Surrogate-model predictions

monoclinic Bi<sub>2</sub>In<sub>4</sub>S<sub>9</sub>(100)/orthorhombic SiS<sub>2</sub>(010) interface
functional: estimated r2SCAN+rVV10
work of separation (WoS): 0.16 J m⁻²

cubic FeNi<sub>3</sub>(100)/TaN(10-11) [P-62m] interface
functional: estimated r2SCAN+rVV10
work of separation (WoS): 3.75 J m⁻²